About these data: all values are estimated by a machine-learned model of the named method and are neither calculated nor measured. Some random noise has been added.

Applied to an interstitial Ni atom and a single S interstitial on neighbouring sites in BAs (F-43m) (remark: all defects neutral), ML-HSE06 gives the pair binding energy as 1.8 eV.
ML-r2SCAN energy of segregation (dopant at the optimal interface site minus dopant in the semiconductor) for one Si atom in place of a host Ge atom sitting between the Li film and the Ge(110) surface (remark: an idealized interface): about -0.1 eV.
For the Ti(0001)/Ga-ended 211 MAX-type Ti2GaC(0001) junction incorporating 5.3 atoms of N per square nanometre (remark: this method has passed no lab check, and failed one on pairs that react), the relaxed work of separation (impurity left on the energetically preferred surface) at the ML-r2SCAN+rVV10 level of theory is 3.5 J/m².
System: a defect pair in germanium with interstitial Mn next to the As-on-Ge substitution; functional: ML-HSE06; binding energy (separated minus paired, all defects neutral): 0.6 eV.
For a system consisting of the nearest-neighbour configuration of Ge substituting for In and an empty In lattice site in InP, the ML-HSE06 defect-pair binding energy (all species neutral, positive for attraction) is 1.44 eV.
If you need the interfacial segregation energy for the NbAu2 (relaxed from COD 1510446)/Si(111) heterointerface hosting Ru at an interstitial site (remark: an idealized interface), ML-r2SCAN gives -1.15 eV.
